Estimates, from a fitted model

Each compound, then its ML-estimated energy gap [eV]
CuBiOCl2, 1.72
Cu0.1Li0.9GaO2, 3.06
Y2.2P0.8SbS6, 2.21
K3Ga3Si7S20, 3.72
ScH12Cl3S6, 3.46
FeSb0.06As0.94Li, 0.32
ClC5BrO5, 3.29
Ca2PbO2, 1.52
CeScS3, 1.31
PrBe3O3, 1.71
Zn0.6Ca0.4H4Br2O2, 5.44
InO6PBa2, 3.97
LiErSe2, 2.83
Lu0.8Dy0.2VO4, 3.67
V0.98Ti0.02F4, 2.84
Sn0.9Cu0.1O2, 3.48